crystal; symmetry; theory; electrical resistivity times electron MFP [×10⁻¹⁶ Ω m²]
Rh3DyC; No. 221; ML-r2SCAN; 74
Er4Zr6Ni2As7; P-6m2; ML-r2SCAN; 28.3